ML estimates.

Zr₁₈Al₄B₂N₃ in #115
functional: ML-r2SCAN
bulk modulus: 128 GPa

VTe (vanadium monotelluride) in #194
functional: ML-r2SCAN+rVV10
bulk modulus: 70 GPa

holmium rhodium boride (HoRh₃B₂) in #191
functional: ML-r2SCAN
bulk modulus: 231 GPa

cadmium nickel silicide (CdNiSi₄) in #71
functional: ML-r2SCAN+rVV10
bulk modulus: 105 GPa

LaScGa₄NiAu₃ in #1
functional: ML-r2SCAN
bulk modulus: 104 GPa

Cs2RbErO3 in P3m1
functional: ML-r2SCAN+rVV10
bulk modulus: 34.9 GPa

Ba-Cu-Bi compound BaCuBi₂ in #63
functional: ML-r2SCAN+rVV10
bulk modulus: 46.2 GPa

CdMnB₄Se₈ in #5
functional: ML-r2SCAN
bulk modulus: 58 GPa